Surrogate-model predictions for real and hypothetical materials.

With ML-r2SCAN with HSE06's shift, we obtain for Te-In-Ge glass (44 at.% In and 9 at.% Ge, balance Te) (remark: a learned potential made the glass; this method failed a lab check) a predicted optical gap E_opt from Tauc extrapolation of 0.46 eV.
With ML-HSE06 + spin-orbit coupling, we obtain for In0.875Al0.125As0.0625P0.9375/MgS0.5625Se0.4375 on GaAs0.8125Sb0.1875(001) (remark: this method failed a lab check) a CBM of MgS0.5625Se0.4375 relative to In0.875Al0.125As0.0625P0.9375 of 0.59 eV.
With ML-r2SCAN with HSE06 band edges, we obtain for the Ta(Se) defect in Y4Ta12O35Se (No. 8) (remark: further charges may be stable) a (0/+1) level relative to the valence band maximum of 2.65 eV.
Calculations on Magnéli phase Ti8O15 with ML-r2SCAN+U and HSE06 yield a static dielectric constant ε0 of 50.5.
Calculations on the N(S) defect in tungsten(IV) sulfide (WS2) (No. 160) with ML-DD-RSH-CAM (remark: further charges may be stable) yield a (-1/0) level relative to the valence band maximum of 0.09 eV.
With ML-r2SCANh, we obtain for Y3Co5O12 (Ia-3d) an ε∞ of 5.07.
Calculations on Ca5MnO6 (No. 12) with ML-r2SCAN yield an ion-clamped dielectric constant (r²SCAN) of 3.74.
Calculations on MnBr2 (2L) with ML-r2SCAN+rVV10 (remark: this method failed a lab check) yield a reversible work of separation per unit interface area of 0.195 J m-2.
With ML-HSE06 + spin-orbit coupling, we obtain for Hg0.6875Cd0.3125Te/Hg0.125Cd0.875Se0.0625Te0.9375 on CdS0.1875Te0.8125(001) (remark: this method failed a lab check) a CBM of Hg0.125Cd0.875Se0.0625Te0.9375 relative to Hg0.6875Cd0.3125Te of 0.59 eV.
With ML-r2SCAN+rVV10 with HSE06 band edges, we obtain for Cr(110)/single-layer PdSe2 (remark: this method failed a lab check) an electron injection barrier of 1.14 eV.
Calculations on hafnium tungstate (HfW2O8) (No. 164) with ML-r2SCAN+rVV10 yield an electron effective mass of 0.98 m_e.
Calculations on Sr3YFe2S8 (No. 8) with ML-r2SCAN+U yield an enthalpy of formation of -1.63 eV/atom.
With ML-r2SCAN+rVV10, we obtain for C2H4LiO5P (No. 14) an electron effective mass of 8.7 m_e.
Calculations on the Li(i) defect in tellurium(IV) oxide (TeO2) (No. 19) with ML-r2SCAN with HSE06 band edges (remark: further charges may be stable) yield a (0/+1) level relative to the valence band maximum of 3.40 eV.
With ML-HSE06, we obtain for Ti3GeO8 (No. 71) a predicted band gap of 3.08 eV.
Calculations on La2Sn3Ge (No. 25) with ML-r2SCAN yield a plasma frequency ωp of 4.15 eV.
Calculations on Si5Sn2Se3S6 (P-1) with ML-HSE06 yield a predicted band gap of 2.42 eV.
Calculations on amorphous SiO2/HfO2 with an oxide layer of 75% P and 25% Nb with ML-r2SCAN (remark: a learned potential made the glass; this method failed a lab check; the HfO2 is largely crystalline) yield a threshold voltage shift of -0.473 V.
Calculations on BaSn0.5Ge0.5O3/NaTaO3 on BaSn0.5Ge0.5O3(001) with an ML model of a dielectric-dependent hybrid + spin-orbit coupling (remark: this method failed a lab check) yield a CBM of NaTaO3 relative to BaSn0.5Ge0.5O3 of 1.96 eV.
With ML-r2SCAN with HSE06 band edges, we obtain for the CuAl/AlGaN2(10-10) metal-semiconductor junction (remark: this method failed a lab check) an electron injection barrier of 1.77 eV.
Calculations on Te2SO7 (Pmn21) (at 300 K) with ML-r2SCAN yield a lattice thermal conductivity without isotope scattering of 1.63 W/m·K.
With ML-HSE06 + spin-orbit coupling, we obtain for In0.1875Ga0.8125As0.625P0.375/In0.25Al0.75As on InP(001) (remark: this method failed a lab check) a VBM of In0.1875Ga0.8125As0.625P0.375 relative to In0.25Al0.75As of 0.37 eV.
Calculations on Zn6Cu2Ni2AgAu13 (No. 65) with ML-r2SCAN yield a predicted band gap of 0.00 eV.
With ML-PBE0, we obtain for AlSnO2(BO3) (No. 199) an ε∞ of 2.92.
With ML-r2SCAN, we obtain for Pb2Cu4CdGeSe8 (P3m1) an enthalpy of formation of -0.38 eV/atom.
With ML-r2SCAN, we obtain for NaBeIrF6 (No. 11) a hole effective mass mh* of 12.1 m_e.
Calculations on Ca3O2(O2) (No. 12) with ML-r2SCAN yield an enthalpy of formation of -2.77 eV/atom.
With ML-r2SCAN+rVV10, we obtain for CsLiAl2Te2Se2 (No. 10) an enthalpy of formation of -1.06 eV/atom.
With ML-r2SCAN, we obtain for Mg9Zn6GaRu2 (No. 139) a resistivity ρ at 300 K of 15.6 uOhm cm.
Calculations on RbLi2Bi2AsO3Se3 (No. 8) with ML-r2SCAN+rVV10 yield a predicted band gap of 1.72 eV.
Calculations on Ac4In3W2N11 (P42/mnm) (at 300 K) with ML-r2SCAN yield a lattice thermal conductivity without isotope scattering of 2.61 W/m·K.
Calculations on P-4m2 AlInAs2(100) [zincblende (110)] on F-43m CdS(110) with ML-r2SCAN+rVV10 with HSE06 band edges yield a VBM of AlInAs2 relative to CdS of 1.42 eV.